Task: estimate the ML-RPBE result for tetragonal HfMoSi4(110) (space group P4/mmm).
Answer: ΔE_S (RPBE) -1.95 eV

Task: estimate the ML-RPBE result for the (0001) surface of Ti7CuSi8Te7O (space group P-3m1).
Answer: ΔE_H (RPBE) 0.28 eV

Task: estimate the ML-RPBE result for tetragonal BiZr2O2(105) (space group I4/mmm).
Answer: ΔE_Cl (RPBE) -2.16 eV

Q: What does ML-RPBE give for orthorhombic Hf2AlGe3(001) (space group Amm2)?
A: The ΔE_N (RPBE) is -0.10 eV.

Q: What does an ML model of the study of adsorption in HSE06 (starting from r2SCAN+rVV10's structures) give for orthorhombic BaZnGa2Si(010) (space group Imm2)?
A: The H adsorption energy (HSE06) is -0.31 eV.

Task: estimate the ML-RPBE result for tetragonal ScFeV2(113) (space group P4/nmm).
Answer: ΔE_H (RPBE) -0.85 eV

Task: estimate the ML model of the study of adsorption in HSE06 (starting from r2SCAN's structures) result for orthorhombic Pd2Al(101) (space group Pnma).
Answer: E_ads of OH (HSE06) -0.57 eV

Task: estimate the ML model of the study of adsorption in HSE06 (starting from r2SCAN's structures) result for orthorhombic K3Ag5In(101) (space group Imma).
Answer: H adsorption energy (HSE06) -0.38 eV

Task: estimate the ML model of the study of adsorption in HSE06+D4 (starting from r2SCAN's structures) result for the (010) surface of CdSiN2 (space group Pmc21).
Answer: adsorption energy E_ads of CO calculated using HSE06 with the D4 dispersion correction -0.85 eV

Task: estimate the ML-RPBE result for orthorhombic IrAuB(31-1) (space group Fddd).
Answer: ΔE_H (RPBE) -0.35 eV

Q: What does an ML model of the study of adsorption in HSE06 (starting from r2SCAN+rVV10's structures) give for orthorhombic Ba2SrAu(041) (space group Cmcm)?
A: The S adsorption energy (HSE06) is -2.99 eV.

Q: What does an ML model of the study of adsorption in HSE06+D4 (starting from r2SCAN's structures) give for orthorhombic Sc2NbB5(001) (space group Pmma)?
A: The oxygen adsorption energy E_ads at the HSE06-D4 level is -3.11 eV.